Surrogate-model predictions

Within surrogate r2SCAN+rVV10, Fd-3m Fe3O4(111) with a Fd-3m LuRh2(111) overlayer is found to have a W_sep of 3.27 J/m².
a Tl(0001) coating on Zr-ended SrZrO3(101) (orthorhombic perovskite structure) was studied in surrogate r2SCAN+rVV10 (remark: this method failed a lab check: a work of adhesion's change between two substrates), where its W_sep equals 0.62 J/m².
F-43m ZnTe(100) with an I-42d CdSiAs2(101) overlayer was studied in surrogate r2SCAN+rVV10, where its W_sep equals 0.53 J/m².
Within surrogate r2SCAN+rVV10, P21/c As2S3(010) with an I4/mmm In(101) overlayer (remark: this method failed a lab check: work of separation) is found to have a W_sep of 0.36 J/m².
I4/mcm Nb5Si3(100) on I4/mmm MoSi2(001) was studied in surrogate r2SCAN+rVV10, where its W_sep equals 3.96 J/m².
Within surrogate r2SCAN+rVV10, P4/nmm LiOH(001) with a R-3m CsICl2(10-11) overlayer is found to have a W_sep of 0.2 J/m².
Fm-3m NbN(100) on Cmce P(010) was studied in surrogate r2SCAN+rVV10 (remark: this method failed a lab check: work of separation), where its W_sep equals 1.06 J/m².
P42/mnm TaO2(100) with a Pm-3m Ti3AlC(111) overlayer was studied in surrogate r2SCAN+rVV10, where its W_sep equals 3.54 J/m².